Output of a DFT surrogate for real and hypothetical materials (not calculations)

ML-r2SCAN+rVV10 gives amorphous Si-H (19 at.% H, balance Si, mass density 2.129 g cm⁻³) (remark: a learned potential made the glass) a tensile modulus of 90 GPa. ML-r2SCAN+rVV10 gives amorphous Si51K39B10 oxide (remark: a learned potential made the glass) a tensile modulus of 33 GPa. ML-r2SCAN+rVV10 gives amorphous Sb0.11Se0.89 (remark: a learned potential made the glass) a tensile modulus of 13 GPa. ML-r2SCAN meta-GGA predicts that amorphous Co75N13P12 (remark: a learned potential made the glass; the modulus is about 15% above a fully relaxed glass's) has a tensile modulus of 158 GPa. ML-r2SCAN+rVV10 predicts that amorphous Zn0.3Te0.33Se0.37 (remark: a learned potential made the glass) has a tensile modulus of 27 GPa. ML-r2SCAN+rVV10 gives amorphous Zr0.68La0.25Nb0.07O1.91 (remark: a learned potential made the glass) a tensile modulus of 117 GPa. ML-r2SCAN+rVV10 gives amorphous Si0.35Zn0.31W0.18Ga0.16O1.79 (remark: a learned potential made the glass) a tensile modulus of 59 GPa. ML-r2SCAN+rVV10 gives amorphous Ge0.22Te0.31Se0.47 (remark: a learned potential made the glass) a tensile modulus of 16 GPa. ML-r2SCAN+rVV10 predicts that amorphous Ti48Zr33Y19 oxide (remark: a learned potential made the glass) has a tensile modulus of 128 GPa. ML-r2SCAN+rVV10 predicts that amorphous Ni67Hf33 oxynitride with 41% N (remark: a learned potential made the glass) has a tensile modulus of 127 GPa. ML-r2SCAN meta-GGA gives Fe0.41Co0.2Si0.3B0.09 glass (remark: a learned potential made the glass; the modulus is about 15% above a fully relaxed glass's) a tensile modulus of 178 GPa. ML-r2SCAN+rVV10 gives amorphous As17Ge13Na16Te54 (remark: a learned potential made the glass) a tensile modulus of 21 GPa. ML-r2SCAN meta-GGA gives Zr0.67C0.33 glass (remark: a learned potential made the glass; the modulus is about 15% above a fully relaxed glass's) a tensile modulus of 124 GPa. ML-r2SCAN+rVV10 predicts that amorphous Al0.56Ti0.42Hf0.02O1.72 (remark: a learned potential made the glass) has a tensile modulus of 146 GPa. ML-r2SCAN+rVV10 gives amorphous Ta0.61Lu0.34Zr0.05O2.135 (remark: a learned potential made the glass) a tensile modulus of 102 GPa. ML-r2SCAN+rVV10 gives amorphous La56As22Bi16S6 (remark: a learned potential made the glass) a tensile modulus of 47 GPa. ML-r2SCAN+rVV10 predicts that amorphous P0.94Ta0.06O2.5 (remark: a learned potential made the glass) has a tensile modulus of 58 GPa. ML-r2SCAN+rVV10 predicts that amorphous Ag54Ti26W20 oxide (remark: a learned potential made the glass) has a tensile modulus of 61 GPa. ML-r2SCAN+rVV10 predicts that amorphous Ti63Bi37 oxide (remark: a learned potential made the glass) has a tensile modulus of 87 GPa. ML-r2SCAN+rVV10 predicts that amorphous Ca51Ge42Zr7 oxide (remark: a learned potential made the glass) has a tensile modulus of 75 GPa. ML-r2SCAN+rVV10 gives amorphous Si0.62Sr0.18La0.14Ge0.06O1.75 (remark: a learned potential made the glass) a tensile modulus of 66 GPa. ML-r2SCAN+rVV10 predicts that amorphous Ti0.82Na0.18O1.73 (remark: a learned potential made the glass) has a tensile modulus of 103 GPa. ML-r2SCAN+rVV10 gives amorphous AlBOxNy (Al:B = 84:16, O:N = 58:42) (remark: a learned potential made the glass) a tensile modulus of 181 GPa. ML-r2SCAN+rVV10 predicts that amorphous Ta60Zr23Al17 oxide (remark: a learned potential made the glass) has a tensile modulus of 105 GPa. ML-r2SCAN+rVV10 predicts that amorphous Nb63Te24S13 (remark: a learned potential made the glass) has a tensile modulus of 90 GPa. ML-r2SCAN+rVV10 gives amorphous Mg0.23C0.77 (mass density 2.236 g cm⁻³) (remark: a learned potential made the glass) a tensile modulus of 179 GPa. ML-r2SCAN+rVV10 gives amorphous Si87Ti13 oxynitride with 61% N (remark: a learned potential made the glass) a tensile modulus of 175 GPa. ML-r2SCAN meta-GGA predicts that Co0.42Fe0.32Ta0.14Ni0.12 glass (remark: a learned potential made the glass; the modulus is about 15% above a fully relaxed glass's) has a tensile modulus of 159 GPa. ML-r2SCAN+rVV10 gives amorphous Zr0.61P0.22Ti0.17O2.11 (remark: a learned potential made the glass) a tensile modulus of 106 GPa. ML-r2SCAN meta-GGA gives Fe0.46Ta0.22Y0.15P0.17 glass (remark: a learned potential made the glass; the modulus is about 15% above a fully relaxed glass's) a tensile modulus of 114 GPa. ML-r2SCAN+rVV10 gives amorphous N-H-Si (33 at.% H and 24 at.% Si, balance N, mass density 2.243 g cm⁻³) (remark: a learned potential made the glass) a tensile modulus of 115 GPa. ML-r2SCAN+rVV10 gives amorphous La0.9Y0.1O1.5 (remark: a learned potential made the glass) a tensile modulus of 78 GPa.